Q: What does ML-r2SCAN give for amorphous Si55Ni45 oxynitride with 39% N (remark: a learned potential made the glass)?
A: The static dielectric constant is 8.4.

Task: estimate the ML-r2SCAN result for a neutral O vacancy in BiMg2O4 (space group Fd-3m) (at the O-rich extreme).
Answer: E_f 1.48 eV